Learned estimates of DFT results for materials that may not exist (not simulated directly):

Calculations on hexagonal Cu2PdTe3 (P63/mmc) with ML-r²SCAN yield an intrinsic resistivity at 300 K of 58 μΩ·cm.
With ML-r²SCAN, we obtain for cubic Y3GaC (Pm-3m) an intrinsic resistivity at 300 K of 82 μΩ·cm.